Output of a DFT surrogate for known or invented materials

We ran ML-r2SCAN+rVV10 with HSE06 band edges on the Bi₂Te₃ monolayer/Ag(110) interface (remark: this method failed a lab check) and found that its n-type Schottky barrier height is -0.8 eV.